Neural-network predictions for possibly hypothetical materials (not simulated directly):

According to ML-DFT (r2SCAN), Pd$_2$As$_2$O$_7$ in No. 15 has a compression modulus of 49.7 GPa.

According to ML-r²SCAN+rVV10, BiCuTiO$_4$ in No. 29 has a compression modulus of 84 GPa.

According to ML-DFT (r2SCAN), PbZr$_3$Te$_4$O$_{16}$ in No. 6 has a compression modulus of 48.7 GPa.

At the ML-r²SCAN+U+rVV10 level, KNaTl4Co2O8 in P63 shows a compression modulus of 44.5 GPa.

According to ML-DFT (r2SCAN), ordered BTe$_{0.4}$S$_{0.6}$ in No. 51 has a compression modulus of 38.5 GPa.

According to ML-r²SCAN+rVV10, Mg$_2$HgZnS$_4$ in No. 121 has a compression modulus of 65 GPa.

According to ML-DFT (r2SCAN), Ta$_3$Al$_2$N in No. 213 has a compression modulus of 229 GPa.

According to ML-r²SCAN+rVV10, B$_{15}$F$_{16}$AgNb$_3$O$_3$S in No. 2 has a compression modulus of 19.8 GPa.